Estimates for ideal, clean interfaces

## CaO2(001) on BaGeF6(10-10)
ML-estimated r²SCAN+rVV10 results
work of separation: 0.36 J/m²

## B6O(01-12) on Sb2Te3(0001)
ML-estimated r²SCAN+rVV10 results
work of separation: 1.54 J/m²